ML estimates for materials that may not exist (not calculations).

Mg3Ir(CN)3 [P63/m, #176] / ML-r²SCAN / static permittivity 9.9
Sr3In2P4 [Pnnm, #58] / ML-r2SCAN and r2SCAN+rVV10 / static permittivity 15.8
CrFeH4F4 [Pmm2, #25] / ML-r2SCAN+U and HSE06 / static permittivity 6.22
Cs2NaVO4 [P21/m, #11] / ML-r²SCAN / static permittivity 8.1
Ag2CdSiSeTe3 [Cm] / ML-r2SCANh / static permittivity 10.6
HfVO2F2 [P2, #3] / ML-r2SCAN+U and HSE06 / static permittivity 10.0
InP2O2N3 [P21/c, #14] / ML-r²SCAN / static permittivity 10.7
K2HgO2 [I4/mmm, #139] / ML-r²SCAN / static permittivity 5.94
Ho2ZnTiO6 [P21/c] / ML-HSE06 / static permittivity 28.2
PtB2P4O11 [C2] / ML-HSE06 / static permittivity 4.45
BiZrNbO6 [P1] / ML-r²SCAN / static permittivity 35.9
Cs2CuS2 [P-1, #2] / ML-r²SCAN / static permittivity 8.4
BaBe(SbO4)F [Cc, #9] / ML-r²SCAN / static permittivity 11.6
Sr4Ge3O10 [P321, #150] / ML-r2SCAN+U and HSE06 / static permittivity 12.3
CdS2 [Pa-3, #205] / ML-r²SCAN / static permittivity 13.0
Y3NbO7 [P-1, #2] / ML-PBEsol+U / static permittivity 38.2